Rough figures, taken from calculations and perturbed at random

monoclinic HfO2, Y_Hf–F_i complex / approximate HSE (remark: the host may rearrange around Y_Hf–F_i(-1); Y_Hf–F_i can rearrange into a lower defect) / trap level Et − Ev (2-/-) 1.69 eV
4H-SiC, Ti_Si–C_i complex / approximate HSE / trap level Et − Ev (2-/-) 2.4 eV